The ML-estimated resistivity ρ of YSi12 is on the order of 28 microhm-centimetres.
The ML-estimated electrical resistivity of the Zr-Pt-Al compound ZrPtAl is usually quoted as 157 μΩ·cm.